Crystal, Space group, Theory, non-SOC r2SCAN band gap [eV]
C26H24Cl6Na2As2, No. 65, ML-r2SCAN, 1.81
Gd2 Po1 S2, No. 164, ML-r2SCAN, 1.68
Bi9 Ca10 La1 Se30, No. 2, ML-r2SCAN, 1.12
La1 Li1 O8 W2, No. 82, ML-r2SCAN, 4.58
Br2 Cs1 F1 Sn1, No. 11, ML-r2SCAN, 3.12
Al1 Cd1 In1 O4, No. 63, ML-r2SCAN, 1.92
K3 Li1 O4 Rh1, No. 15, ML-r2SCAN, 1.15
Co1 Rb1 S3 Zr1, No. 11, ML-r2SCAN, 0.42
Bi1 F5 Mg1, No. 14, ML-r2SCAN, 5.65
Cd2 F9 Ge1 Rb3, No. 148, ML-r2SCAN, 3.24
Bi1 Co1 W1, No. 216, ML-r2SCAN, 0.64
Ba5 N6 Ti2, No. 2, ML-r2SCAN, 1.87